Formula  Symmetry  Functional  DOS effective mass m_d* of the conduction band [m0]
C14H14B2F2NiO8S4  P-1, #2  ML-r2SCAN+rVV10  6.7